Neural-network predictions for real and hypothetical materials.

Calculations on SrPdF6 (space group R-3) with ML-r2SCAN yield an estimated logarithmic volume derivative of the minimum direct bandgap of 0.03 eV.
Calculations on BiOBr₂ (space group C2, no. 5) with ML-r²SCAN+rVV10 yield an estimated logarithmic volume derivative of the minimum direct bandgap of 0.83 eV.
With ML-r²SCAN+U, we obtain for PbAlMn₂F₉ (space group P2₁, no. 4) an estimated logarithmic volume derivative of the minimum direct bandgap of 0.19 eV.
Calculations on PbY₃Ca₂O₉ (space group Cm, no. 8) with ML-r2SCAN yield an estimated logarithmic volume derivative of the minimum direct bandgap of -0.65 eV.
With ML-r2SCAN, we obtain for tin(IV) sulfite (Sn(SO₃)₂) (space group P2₁/c, no. 14) an estimated logarithmic volume derivative of the minimum direct bandgap of -3.75 eV.
With ML-r²SCAN+rVV10, we obtain for Rb2PtBr6 (space group Fm-3m) an estimated logarithmic volume derivative of the minimum direct bandgap of 2.06 eV.
Calculations on Li2DyScO4 (space group R-3m) with ML-r2SCAN (remark: 4f levels left out) yield an estimated logarithmic volume derivative of the minimum direct bandgap of 0.64 eV.
Calculations on Sr₁₂Si₂Ge₇As₁₈ (space group P2₁/m, no. 11) with ML-r²SCAN+rVV10 yield an estimated logarithmic volume derivative of the minimum direct bandgap of 0.45 eV.
With ML-r2SCAN, we obtain for Ni₆Zn₃SrCsAs₄O₂₁ (space group P2₁/c, no. 14) an estimated logarithmic volume derivative of the minimum direct bandgap of -0.45 eV.
Calculations on Zn₂CuSrF₈ (space group P-1, no. 2) with ML-r2SCAN yield an estimated logarithmic volume derivative of the minimum direct bandgap of 0.98 eV.
With ML-r²SCAN+rVV10, we obtain for GeVSe₃ (space group P-1, no. 2) an estimated logarithmic volume derivative of the minimum direct bandgap of 0.72 eV.
With ML-r2SCAN, we obtain for SrCaSbF (space group P4/nmm, no. 129) an estimated logarithmic volume derivative of the minimum direct bandgap of 1.15 eV.
With ML-r²SCAN+rVV10, we obtain for In₃SbS₃ (space group Pmn2₁, no. 31) an estimated logarithmic volume derivative of the minimum direct bandgap of -0.05 eV.
Calculations on CaBaPF (space group P4/nmm, no. 129) with ML-r2SCAN yield an estimated logarithmic volume derivative of the minimum direct bandgap of 0.69 eV.
Calculations on C10H18InO9 (space group C2/c) with ML-r²SCAN+rVV10 yield an estimated logarithmic volume derivative of the minimum direct bandgap of 0.27 eV.
Calculations on Ga₇Zn₂Si₇S₁₀ (space group Cmc2₁, no. 36) with ML-r²SCAN+rVV10 yield an estimated logarithmic volume derivative of the minimum direct bandgap of 0.68 eV.
Calculations on Y2O2(MoO4) (space group C2/c) with ML-r2SCAN yield an estimated logarithmic volume derivative of the minimum direct bandgap of 2.51 eV.
Calculations on DyK₂Cl₅ (space group Pnma, no. 62) with ML-r²SCAN+rVV10 (remark: 4f levels left out) yield an estimated logarithmic volume derivative of the minimum direct bandgap of 0.88 eV.
With ML-r²SCAN+U, we obtain for Na₂Ni₃V₂O₁₀H₂ (space group C2/m, no. 12) an estimated logarithmic volume derivative of the minimum direct bandgap of 2.51 eV.
With ML-r²SCAN+rVV10, we obtain for In₁₃H₁₃CuCsN₂O₃S (space group P-1, no. 2) an estimated logarithmic volume derivative of the minimum direct bandgap of 0.32 eV.
With ML-r²SCAN+rVV10, we obtain for C₅H₄GaNS₃V (space group P2₁/c, no. 14) an estimated logarithmic volume derivative of the minimum direct bandgap of 0.26 eV.
Calculations on RuGaBa₂O₆ (space group Fm-3m, no. 225) with ML-r2SCAN yield an estimated logarithmic volume derivative of the minimum direct bandgap of 0.69 eV.
With ML-r²SCAN+rVV10, we obtain for Ta₁₀Sr₁₇S₄₂ (space group P1, no. 1) an estimated logarithmic volume derivative of the minimum direct bandgap of 1.29 eV.
With ML-r²SCAN+rVV10, we obtain for AgK₂As (space group Cmcm, no. 63) an estimated logarithmic volume derivative of the minimum direct bandgap of -0.42 eV.